Estimates from a network trained on simulations for materials that may not exist (not first-principles results):

We ran ML-r²SCAN on the nickel gallium germanide Ni4GaGe in Pmc2_1, orthorhombic and found that its C_abs/V of a small sphere in water (400–700 nm) is 21 μm²/μm³.
When InSb3S8 in R-3m is calculated with ML-r2SCAN+rVV10, the stiffness coefficient c33 is 31 GPa.
We ran ML-r2SCAN+rVV10 shifted to the HSE06 gap on Na3SbI2Cl6 in Pbcm and found that its birefringence Δn at 589 nm is 0.4.
We ran ML-r²SCAN on La2Pd4SnAl3 intermetallic in P-4m2, tetragonal and found that its interband ε_2 at 1.5 eV is 19.
When Na2MnTeS in P3m1 (at 300 K) is calculated with ML-r2SCAN+rVV10, the LTC along the c-axis is 1.3 W/m-K.
When PdSiBi3 in C2/m, monoclinic is calculated with ML-r2SCAN+rVV10, the E_form (SOC) is 0.0 eV/atom.
We ran ML-r²SCAN on Cs2Sb2HfS6 in C2/m, monoclinic and found that its bandgap (r2SCAN, SOC not included) is 1.6 eV.
We ran ML-r²SCAN on Fe3In intermetallic in Pm-3m, cubic and found that its vibrational free energy at 298 K is -15 meV per atom.
When Re3MnGe2Al2Sn4 in P4mm, tetragonal is calculated with ML-r²SCAN, the tensile modulus is 272 GPa.
When phosphorus oxyfluoride in P2_1/c, monoclinic is calculated with ML-r2SCAN+rVV10 shifted to the HSE06 gap, the estimated absorption threshold measured from the band-gap energy is 0.48 eV.
When Fe4AgPd3 intermetallic in P4mm, tetragonal is calculated with ML-r²SCAN, the stiffness coefficient c66 is 37 GPa.
When BaCrPb2F8 in P-1 is calculated with ML-r2SCAN+U+rVV10, the vibrational free energy at 200 K is 15 meV per atom.